The numbers that follow are not calculations or measurements: all are machine-learned estimates of what the specified method would give. Some random noise has been added.

The dopant segregation energy (positive if the dopant prefers the semiconductor interior to every interface site) obtained with surrogate r²SCAN for one nitrogen atom in an interstitial position located at the silicon (111)/nickel germanide boundary (remark: an idealized interface) is -1.7 eV.
Estimated dopant segregation energy (best interface site relative to the semiconductor interior, negative if the interface is preferred) for the Li_i defect in the interfacial region of amorphous PrYO3/germanium (001) (remark: an idealized interface; a learned potential made the glass) (surrogate r²SCAN): about -2.22 eV.
Note on beryllium on silicon (110) with the platinum interstitial at the interface (remark: an idealized interface): minimum segregation energy (interface minus semiconductor interior, at the most favourable site) with surrogate r²SCAN is -3.1 eV.
The surrogate r²SCAN data give the bulk-to-interface segregation energy for tellurium occupying one Si site sitting between the nickel antimonide (NiAs type) film and the silicon (001) surface (remark: an idealized interface) as about -2.2 eV.
